Estimates, from a fitted model

# ML-estimated bandgap [eV]; ML-estimated polycrystalline Young's modulus [GPa]; ML-estimated Debye temperature Θ_D [K]; ML-estimated thermal conductivity [W/m·K]
Sr0.4Eu0.6Cd2P2 = 1.21, 85, 261, 2.4
Na10Cd4Ge4S17 = 2.91, 33.7, 244, 1.4
Cs1.92Tl0.08SeI6 = 1.29, 14.8, 103, 0.38
potassium chromium sulfide KCr<sub>3</sub>S<sub>5</sub> = 1.20, 92, 347, 2.4
barium holmium scandium sulfide Ba<sub>3</sub>HoScS<sub>6</sub> = 2.50, 79, 264, 0.9
cesium bismuth telluride CsBiTe<sub>2</sub> = 0.54, 36.6, 145, 0.57
HgK<sub>2</sub>S<sub>8</sub>Sb<sub>4</sub> = 1.95, 29.0, 176, 0.74
OReSe = 1.02, 188, 341, 12
Rb2Sr3Er2P2S12 = 3.16, 45.4, 242, 0.9
Rb2Ba3Ga6Te14 = 1.45, 31.7, 151, 0.64
Ge<sub>3</sub>P<sub>3</sub>Ru (P2<sub>1</sub>, No. 4) = 1.34, 188, 460, 6.9
tin lead sulfide Sn<sub>0.94</sub>Pb<sub>0.06</sub>S = 1.08, 48.1, 217, 0.9
Ba<sub>6</sub>Ge<sub>6</sub>H<sub>12</sub>O<sub>24</sub> = 5.35, 71, 345, 2.2
Al0.29Ga0.71As = 1.80, 109, 350, 13
I<sub>6</sub>MnTl<sub>4</sub> (P4/mnc, No. 128) = 2.70, 19.5, 100, 0.34
AgLaSiO4 = 4.09, 104, 362, 1.6
potassium niobium tantalum oxide KNb<sub>0.32</sub>Ta<sub>0.68</sub>O<sub>3</sub> = 3.32, 247, 489, 6.6
bismuth indium tin sulfide Bi<sub>3</sub>InSn<sub>2</sub>S<sub>8</sub> = 1.02, 52, 212, 0.76
InP<sub>0.82</sub>As<sub>0.18</sub> = 1.19, 82, 288, 16
Cs3Sb0.29Bi1.71Cl9 = 3.00, 18.8, 143, 0.30
rubidium lithium tin oxide Rb<sub>0.5</sub>Li<sub>1.5</sub>SnO<sub>3</sub> = 4.30, 112, 428, 2.7
O<sub>6</sub>RbS<sub>2</sub>Sc = 5.47, 48.2, 325, 2.0
As12CeCo4 = 0.18, 202, 405, 5.4
Na0.99Ag0.01CeTe3 = 0.91, 34.1, 158, 0.8
Al<sub>2</sub>PbSe<sub>6</sub>Si = 2.29, 43.6, 202, 0.74
Ag<sub>2</sub>Gd<sub>2</sub>P<sub>2</sub>S<sub>9</sub> = 2.77, 52, 241, 0.8
As<sub>2</sub>MnO<sub>8</sub>Zn = 2.24, 109, 413, 3.1
ClSbTe = 1.37, 30.8, 163, 1.2
K<sub>0.08</sub>Cs<sub>0.92</sub>HSe = 3.32, 17.1, 131, 0.77
Ga0.192Al0.448In0.13B0.23N = 4.09, 278, 718, 7.2
Te<sub>0.99</sub>Y<sub>0.01</sub>S<sub>2</sub> = 1.77, 28.4, 175, 1.6
H<sub>21</sub>N<sub>7</sub>NaNbS<sub>3</sub> = 3.40, 19.5, 304, 2.0